Estimates for ideal, clean interfaces

Compound  Functional  Remark  Result
film of cubic LiBr(100) on α-B<sub>6</sub>O(10-11)  ML-predicted r²SCAN+rVV10  -  work of separation per unit area 0.93 J/m²
Os(0001) on Mo2N(001) (anti-anatase structure)  ML-predicted r²SCAN+rVV10  this method has passed no lab check, and failed one on pairs that react  interface separation energy 4.24 J/m²
film of cubic CoSi(100) on orthorhombic NiSi(001)  ML-predicted r²SCAN+rVV10  -  work of separation per unit area 3.06 J/m²
film of tetragonal BiOCl(001) on α-SrUO<sub>4</sub>(01-12)  ML-predicted r²SCAN+rVV10  -  work of separation per unit area 0.29 J/m²
spinel-structured ZnAl<sub>2</sub>O<sub>4</sub>(001) covered by Mo(110)  ML-predicted r²SCAN+rVV10  this method failed a lab check: a work of adhesion's change between two substrates  interface separation energy 1.72 J/m²
film of tetragonal WSi<sub>2</sub>(101) on hexagonal Nb<sub>3</sub>Te<sub>4</sub>(10-10)  ML-predicted r²SCAN+rVV10  -  work of separation per unit area 1.58 J/m²
film of hexagonal Nb<sub>2</sub>AlC(0001) on rhombohedral Ba<sub>3</sub>Nb<sub>2</sub>O<sub>8</sub>(0001)  ML-predicted r²SCAN+rVV10  this method failed a lab check: work of separation  work of separation per unit area 1.38 J/m²
I4/m Zr5Te4(110) on I4/mcm CuAl2(101)  ML-predicted r²SCAN+rVV10  -  work of separation per unit area 1.11 J/m²
film of orthorhombic SrSnO<sub>3</sub>(010) on P-AuBr(001)  ML-predicted r²SCAN+rVV10  -  work of separation per unit area 0.37 J/m²
film of hexagonal MgTe(10-10) on paraelectric BaAl<sub>2</sub>O<sub>4</sub>(0001)  ML-predicted r²SCAN+rVV10  -  work of separation per unit area 1.18 J/m²
film of orthorhombic Mo<sub>2</sub>C(101) on cubic BaZrO<sub>3</sub>(110)  ML-predicted r²SCAN+rVV10  this method failed a lab check: work of separation  work of separation per unit area 1.84 J/m²
film of hexagonal Ti<sub>2</sub>AlC(0001) on cubic CuI(111)B  ML-predicted r²SCAN+rVV10  this method failed a lab check: work of separation  work of separation per unit area 2.44 J/m²
lithium niobate-structured LiTaO<sub>3</sub>(10−10) covered by Na(110)  ML-predicted r²SCAN+rVV10  this method failed a lab check: a work of adhesion's change between two substrates  interface separation energy 0.77 J/m²
Fm-3m Cu(111) on 4H SiC(0001)A  ML-predicted r²SCAN+rVV10  this method failed a lab check: work of separation  work of separation per unit area 3.43 J/m²
film of hexagonal Ru(10-11) on rhombohedral RbHoSe<sub>2</sub>(10-14)  ML-predicted r²SCAN+rVV10  this method failed a lab check: work of separation  work of separation per unit area 1.56 J/m²
film of hexagonal Ti(10-10) on tetragonal Ni<sub>3</sub>P(110)  ML-predicted r²SCAN+rVV10  -  work of separation per unit area 4.29 J/m²
film of rhombohedral Bi<sub>4</sub>Se<sub>3</sub>(0001) on fcc Al(111)  ML-predicted r²SCAN+rVV10  -  work of separation per unit area 0.65 J/m²
film of hexagonal Ta<sub>4</sub>AlC<sub>3</sub>(0001) on L12 ThRh<sub>3</sub>(111)  ML-predicted r²SCAN+rVV10  -  work of separation per unit area 4.57 J/m²
Pbcn FeAl3Si2(100) on Fm-3m TbTe(100)  ML-predicted r²SCAN+rVV10  -  work of separation per unit area 1.1 J/m²
film of monoclinic Ga<sub>2</sub>Se<sub>3</sub>(010) on rhombohedral TiNb<sub>3</sub>O<sub>6</sub>(10-11)  ML-predicted r²SCAN+rVV10  -  work of separation per unit area 0.96 J/m²
film of hexagonal Ti<sub>2</sub>AlC(0001) on monoclinic YNbO<sub>4</sub>(010)  ML-predicted r²SCAN+rVV10  this method failed a lab check: work of separation  work of separation per unit area 2.46 J/m²
film of cubic ZrMo<sub>2</sub>(111) on hexagonal Tc(10-10)  ML-predicted r²SCAN+rVV10  -  work of separation per unit area 5.27 J/m²
Cmcm BaPd(010) on Pm-3m LaPd3(110)  ML-predicted r²SCAN+rVV10  -  work of separation per unit area 1.85 J/m²
film of orthorhombic Ru<sub>4</sub>Si<sub>3</sub>(001) on FeB-type ZrGe(110)  ML-predicted r²SCAN+rVV10  -  work of separation per unit area 3.4 J/m²
film of C15 ZrW<sub>2</sub>(110) on cubic Nb<sub>3</sub>Ge(100)  ML-predicted r²SCAN+rVV10  -  work of separation per unit area 5.09 J/m²
zircon-structured ScPO<sub>4</sub>(100) covered by Al(001)  ML-predicted r²SCAN+rVV10  this method failed a lab check: a work of adhesion's change between two substrates  interface separation energy 0.58 J/m²
film of trigonal Se(10-10) on monoclinic BiVO<sub>4</sub>(11-1)  ML-predicted r²SCAN+rVV10  -  work of separation per unit area 0.32 J/m²
film of rhombohedral Pt<sub>2</sub>Te<sub>3</sub>(0001) on cubic FeNi<sub>3</sub>(100)  ML-predicted r²SCAN+rVV10  -  work of separation per unit area 1.92 J/m²
film of fluorite-type PrH<sub>2</sub>(111) on cubic MgAg(110)  ML-predicted r²SCAN+rVV10  -  work of separation per unit area 1.25 J/m²
film of hexagonal Cr<sub>2</sub>AlC(10-10) on tetragonal BaTiO<sub>3</sub>(110)  ML-predicted r²SCAN+rVV10  this method failed a lab check: work of separation  work of separation per unit area 1.2 J/m²
P4/mmm FePt(001) on P-3m1 La2O3(01-11)  ML-predicted r²SCAN+rVV10  this method failed a lab check: work of separation  work of separation per unit area 1.31 J/m²
Fm-3m Al(111) on Pnma LaInO3(110)  ML-predicted r²SCAN+rVV10  this method failed a lab check: work of separation  work of separation per unit area 1.66 J/m²